Estimated by a model fitted to DFT

At the ML-predicted r2SCAN+rVV10 level, a Ru(10-11)/Fe3C(010) stack shows a work of separation per unit area of 5.21 J/m^2.

At the ML-predicted r2SCAN+rVV10 level, a Si3Ge(112) [diamond structure (110)]/RbIO3(11-20) stack shows a work of separation per unit area of 1.3 J/m^2.

At the ML-predicted r2SCAN+rVV10 level, Fm-3m PbS(100) on Fm-3m LiF(100) shows a work of separation per unit area of 0.3 J/m^2.

According to ML-predicted r2SCAN+rVV10, a Ti2InN(0001)/YPd3(110) stack has a work of separation per unit area of 4.34 J/m^2.

At the ML-predicted r2SCAN+rVV10 level, a CdGeAs2(110)/rhombohedral MoS2(0001) stack shows a work of separation per unit area of 0.25 J/m^2.

According to ML-predicted r2SCAN+rVV10, a Mg(0001)/SrMg2Bi2(0001) stack (remark: this method failed a lab check: work of separation) has a work of separation per unit area of 0.74 J/m^2.

At the ML-predicted r2SCAN+rVV10 level, P63/mmc Ti2AlN(0001) on P63/mcm Ti5Si3(10-10) shows a work of separation per unit area of 4.71 J/m^2.

At the ML-predicted r2SCAN+rVV10 level, a La(111) coating on BeO(10−10) (remark: this method failed a lab check: a work of adhesion's change between two substrates) shows an interface separation energy of 0.85 J/m^2.

According to ML-predicted r2SCAN+rVV10, an Al(111)/Nb4O5(100) stack has a work of separation per unit area of 2.75 J/m^2.

At the ML-predicted r2SCAN+rVV10 level, a HfSiO4(101)/tetragonal ZrO2(100) stack shows a work of separation per unit area of 2.31 J/m^2.

According to ML-predicted r2SCAN+rVV10, a monoclinic HfZrO4(001) [ferroelectric hafnia (100)]/K3AuO(110) stack has a work of separation per unit area of 0.61 J/m^2.

According to ML-predicted r2SCAN+rVV10, a Sr4P2O(110)/Rb2P3(111) stack has a work of separation per unit area of 0.54 J/m^2.

According to ML-predicted r2SCAN+rVV10, a Zr2N2S(0001)/6H SiC(0001)B stack has a work of separation per unit area of 1.73 J/m^2.

According to ML-predicted r2SCAN+rVV10, a fcc Co(110)/AuSn(10-11) stack has a work of separation per unit area of 3.02 J/m^2.

At the ML-predicted r2SCAN+rVV10 level, an AgIn5Se8(001)/cubic GeTe(100) stack shows a work of separation per unit area of 0.43 J/m^2.

According to ML-predicted r2SCAN+rVV10, P-4m2 Ga2AsP(100) [zincblende (110)] on Pm-3m Na3OCl(110) has a work of separation per unit area of 0.76 J/m^2.

According to ML-predicted r2SCAN+rVV10, a GaO2H(100)/RuAl2(111) stack has a work of separation per unit area of 1.33 J/m^2.

According to ML-predicted r2SCAN+rVV10, Ir(111) on Zr-ended SrZrO3(101) (orthorhombic perovskite structure) (remark: this method failed a lab check: a work of adhesion's change between two substrates) has an interface separation energy of 1.48 J/m^2.

According to ML-predicted r2SCAN+rVV10, a LuIr2(100)/YZn(100) stack has a work of separation per unit area of 4.12 J/m^2.

At the ML-predicted r2SCAN+rVV10 level, a TaRu(110)/MgMoO4(110) stack (remark: this method failed a lab check: work of separation) shows a work of separation per unit area of 1.81 J/m^2.

At the ML-predicted r2SCAN+rVV10 level, a RbHoS2(10-11)/CaHBr(001) stack shows a work of separation per unit area of 0.17 J/m^2.

At the ML-predicted r2SCAN+rVV10 level, Ni(001) on Y2Si2O7(110) (thortveitite structure) (remark: this method failed a lab check: a work of adhesion's change between two substrates) shows an interface separation energy of 1.36 J/m^2.

At the ML-predicted r2SCAN+rVV10 level, a NdCd(100)/MoO3(100) stack (remark: this method failed a lab check: work of separation) shows a work of separation per unit area of 3.96 J/m^2.

At the ML-predicted r2SCAN+rVV10 level, a Ta(110) coating on LaInO3(010) (remark: this method failed a lab check: a work of adhesion's change between two substrates) shows an interface separation energy of 3.58 J/m^2.